Estimated by a model fitted to DFT

## hexagonal Nb3Se4 (10-10) grown on monoclinic LaNbO4 (110)
ML-r2SCAN+rVV10 results
remark: this method failed a lab check: work of separation
work of separation: 1.2 J/m²

## fcc Cu (111) grown on orthorhombic Sc2S3 (001)
ML-r2SCAN+rVV10 results
remark: this method failed a lab check: work of separation
work of separation: 1.1 J/m²

## rock-salt InTe (111) grown on Td-TaIrTe4 (001)
ML-r2SCAN+rVV10 results
work of separation: 0.4 J/m²

## tetragonal WSi2 (110) grown on tetragonal TaMoN (001)
ML-r2SCAN+rVV10 results
work of separation: 2.1 J/m²

## MAX-phase Zr2InN (0001) grown on orthorhombic InSbS3 (001)
ML-r2SCAN+rVV10 results
remark: this method failed a lab check: work of separation
work of separation: 3.8 J/m²

## Cmce Ba2PdF6(100) on R-3m CuCrO2(1-102)
ML-r2SCAN+rVV10 results
work of separation: 1.6 J/m²

## tetragonal Ta5Ge3 (110) grown on bcc Mo (110)
ML-r2SCAN+rVV10 results
work of separation: 5.2 J/m²

## Ba (110)/LaScO3 (100) interface
ML-r2SCAN+rVV10 results
remark: this method failed a lab check: a work of adhesion's change between two substrates
work of separation: 0.8 J/m²

## Fm-3m Au(100) on Pm-3m Ni3Ge(110)
ML-r2SCAN+rVV10 results
work of separation: 3.3 J/m²

## cubic MgAg (110) grown on hexagonal Be (10-11)
ML-r2SCAN+rVV10 results
work of separation: 2.1 J/m²

## Cmcm Pd3Te2(110) on Pnma SnS(100)
ML-r2SCAN+rVV10 results
remark: this method failed a lab check: work of separation
work of separation: 0.7 J/m²

## hexagonal LiPd (10-10) grown on MAX-phase Ti2AlN (0001)
ML-r2SCAN+rVV10 results
work of separation: 4.1 J/m²

## L21 Co2FeAl (111) grown on orthorhombic SrGd2O4 (001)
ML-r2SCAN+rVV10 results
remark: this method failed a lab check: work of separation
work of separation: 1.5 J/m²

## R-3m Pt2Te3(0001) on I4/mmm Pt2Si(101)
ML-r2SCAN+rVV10 results
work of separation: 1.6 J/m²

## AgMg(110) on Sn-ended Ti2SnC(0001) (211 MAX structure)
ML-r2SCAN+rVV10 results
remark: this method has passed no lab check, and failed one on pairs that react
work of separation: 1.8 J/m²

## AuCu3-type TmIn3 (110) grown on orthorhombic LaGaO3 (001)
ML-r2SCAN+rVV10 results
remark: this method failed a lab check: work of separation
work of separation: 1.5 J/m²

## Be(0001) on PbF2(110) (fluorite structure)
ML-r2SCAN+rVV10 results
remark: this method failed a lab check: a work of adhesion's change between two substrates
work of separation: 0.4 J/m²

## cubic Ca (111) grown on cubic SrTl (110)
ML-r2SCAN+rVV10 results
work of separation: 1.1 J/m²

## hexagonal YCu5 (0001) grown on loellingite FeAs2 (101)
ML-r2SCAN+rVV10 results
remark: this method failed a lab check: work of separation
work of separation: 2.8 J/m²

## tetragonal Pd4Se (001) grown on β-W (100)
ML-r2SCAN+rVV10 results
work of separation: 5.3 J/m²

## cubic Pd16S7 (110) grown on cubic HoTl (110)
ML-r2SCAN+rVV10 results
work of separation: 3.2 J/m²

## delafossite PtCoO2 (0001) grown on hexagonal WC (10-10)
ML-r2SCAN+rVV10 results
work of separation: 5.8 J/m²

## hexagonal Co (0001) grown on tetragonal SnO2 (100)
ML-r2SCAN+rVV10 results
remark: this method failed a lab check: work of separation
work of separation: 2.1 J/m²

## Sc(0001) on Li-ended LiAlO2(101) (γ-LiAlO2 structure)
ML-r2SCAN+rVV10 results
remark: this method failed a lab check: a work of adhesion's change between two substrates
work of separation: 1.3 J/m²